Crystal	Space group	Case	Functional	Remark	Result
largely disordered Pb3Zr on amorphous HfO2 with 2 O/nm² between them	-	-	ML-r²SCAN	a learned potential made the glass	unrelaxed W_ad 2.44 J/m2
silicon strontium oxynitride glass (Sr/(Si+Sr) = 0.38, N/(N+O) = 0.1)	-	-	ML-r2SCAN+rVV10	a learned potential made the glass	Young's modulus of elasticity 70 GPa
Mo2La3N6	I4/mmm	neutral nitrogen vacancy defect, under nitrogen-rich conditions	ML-r²SCAN	-	energy of formation 1.76 eV
W0.6Al0.23Ti0.17O2.485 glass	-	-	ML-r²SCAN	a learned potential made the glass	static relative permittivity 9.7
SrZnC2N4 (1 0 3)	I41/acd	-	ML-r²SCAN	-	surface energy 0.63 J/m2
zirconium yttrium oxynitride glass (Y/(Zr+Y) = 0.16, N/(N+O) = 0.23)	-	-	ML-r2SCAN+rVV10	a learned potential made the glass	Young's modulus of elasticity 140 GPa
film of Cd(0001) on AlN(11−20)	-	-	ML-r2SCAN+rVV10 with HSE06 band edges	-	n-type barrier height 2.71 eV
Cu2Mn2Ti7C8	P-3m1	-	ML-r²SCAN	-	bulk modulus K 199 GPa
Hf3SnO8	P2	Ti on Hf's site	ML-r2SCAN with HSE06 band edges	further charges may be stable	charge-state transition level (1+/0) referenced to the VBM 0.74 eV
YNi on top of BAs(001)	-	-	ML-r²SCAN	-	interface energy per unit area -0.79 J/m2
LaScO3 on InAs	-	-	ML-r2SCAN with hybrid band edges	a learned potential made the glass; this method failed a lab check	conduction band offset of LaScO3 with respect to InAs 3.38 eV
GaAuBaSe3 (2 1 0)	P4/mcc	-	ML-r²SCAN	-	E_vac − E_VBM 5.18 eV
Li(110) (Im-3m)/Si2N2O(100) (Cmc21), fit 4	-	-	ML-r2SCAN+rVV10	this method failed a lab check	work per unit area to separate the interface into two free surfaces 3.42 J/m2
silicon magnesium scandium oxynitride glass (Mg/(Si+Mg+Sc) = 0.3, Sc/(Si+Mg+Sc) = 0.12, N/(N+O) = 0.36)	-	-	ML-r²SCAN	a learned potential made the glass	formation energy per atom (ΔE_f) -2.30 eV/atom
BeZnCu3O5	Pmmm	-	ML-r2SCAN+U	-	E_f -1.33 eV/atom
Ti2ZrTl4O8	P21/c	-	ML-r²SCAN	-	average electron effective mass 0.74 m0
Sn2Cd3Mg3As	C2/c	-	ML-r²SCAN	-	bulk modulus K 49.6 GPa
NbCu3BaO5	Pc	interstitial niobium diffusion, ion charge: 2, path: the easiest	ML-r2SCAN on a learned potential's paths	-	migration barrier E_m 1.57 eV
aluminum silicon boron oxynitride glass (Si/(Al+Si+B) = 0.28, B/(Al+Si+B) = 0.23, N/(N+O) = 0.1)	-	-	ML-r²SCAN	a learned potential made the glass	static relative permittivity 6.13
C19H14NP (1 1 2)	P-1	from the bulk band edges	ML-HSE	-	E_vac − E_VBM 5.97 eV
Ba2Sc3Zn2Rh2	Cmmm	-	ML-r²SCAN	-	E_f -0.45 eV/atom
Ni9Zn3S8O4	Cmc21	-	ML-r2SCAN+U	without LO-TO splitting	ω_max(Γ) 597 cm⁻¹
MnTi deposited on HfSiO4	-	-	ML-r²SCAN	a learned potential made the glass	unrelaxed W_ad 2.53 J/m2
amorphous SiO2/HfO2 with an oxide layer of Ti, at 3.6×10¹⁴ cations/cm²	-	-	ML-r²SCAN	a learned potential made the glass; this method failed a lab check; the HfO2 is largely crystalline	ΔV_th -0.090 V
ReAlSr9Ba9O18	P3m1	-	ML-GGA-PBEsol	-	bulk modulus K 76 GPa
InSbTe	Pnma	-	ML-r2SCAN+rVV10	-	average electron effective mass 0.213 m0
P4/nmm BiOBr(001) on P-1 In4Sn3O12(100), fit 2	-	-	ML-r2SCAN+rVV10	this method failed a lab check	work per unit area to separate the interface into two free surfaces 0.37 J/m2
Fm-3m LiI(100) on Pnma SrCaSn(100)	-	-	ML-r2SCAN+rVV10	this method failed a lab check	work per unit area to separate the interface into two free surfaces 0.47 J/m2
MgSiN2(010) (Pna21) on BaTiF6(01-12) (R-3m)	-	-	ML-r2SCAN+rVV10 with HSE06 band edges	-	valence band offset of MgSiN2 with respect to BaTiF6 4.16 eV
OsK4S4	C2/m	-	ML-r²SCAN	-	hole effective mass m_h* 7.6 m0
amorphous Y53S35Sb12	-	-	ML-r2SCAN with HSE06's shift	a learned potential made the glass; this method failed a lab check	predicted Tauc gap 2.25 eV
IrLaS3	Pnma	-	ML-r2SCAN+rVV10	-	average linear thermal expansivity at room temperature 8.4 10⁻⁶/K